Surrogate-model predictions for real and hypothetical materials.

With ML-DFT (r2SCAN), we obtain for Sr2La5Th5O18I3 (Cmcm) a bulk modulus K of 59 GPa.